Estimates, from a fitted model

Columns: ML-estimated in-plane lattice constant [Å]; ML-estimated coefficient of linear thermal expansion [ppm/K]
YAlSeCl4 (I-4) is 12.0, 20
Li2PbC (P63/mmc) is 3.89, 22
Pr2Ge2O7 (P41) is 8.4, 10
CeB2Ag2 (I4/mmm) is 3.86, 11
ScOsSn (P-62m) is 7.1, 10
RbDySe2 (R-3m) is 4.21, 16
RbSiGaO4 (R3) is 6.4, 12
PbSnCa2O6 (R-3) is 6.03, 10
Pr2Ga7Si (I4/mmm) is 4.39, 16
Ba0.1La0.9B5.46 (Pm-3m) is 4.26, 6.1
HoSe8Si6 (R-3) is 10.3, 12
Y2CdS2O2 (P42/nmc) is 6.5, 7.9
CuCr1.8Ti0.2Se4 (Fd-3m) is 10.7, 10
PrAgO2 (R-3m) is 3.70, 4.7
CeCu3B2 (P6/mmm) is 4.83, 11
SrAlGaS4 (P6322) is 7.5, 12
BaLiO (I4/mmm) is 4.33, 27
TiFeSiNi (Fm-3m) is 6.13, 11
Si2O (I4/mmm) is 4.09, 8
TeP2Rh2 (I4/mmm) is 4.87, 10
RbAu3 (I-4m2) is 6.5, 24
PbMg0.2Nb0.36Ta0.04Ti0.4O3 (P4mm) is 4.00, 7.0
K2SnHgTe4 (I-42m) is 8.7, 31
Tb2Sn2S7 (Fd-3m) is 11.2, 12